1. AlSbO4 (P21/c), temperature: 300: ML-r²SCAN isotope-pure κph at T = 300 K, averaged over directions (BTE, r2SCAN) 28 W m-1 K-1
2. LaAg8Ga4 (I4/mmm, #139): ML-r²SCAN plasma frequency ωp 4.8 eV